Q: What does ML-DFT (r2SCAN) give for CsRb2Pb2F7 (C2/m)?
A: The effective hole mass is 0.85 m₀.

Task: estimate the ML-DFT (r2SCAN) result for La5Ce4InO17 (Cmc21).
Answer: effective hole mass 4.3 m₀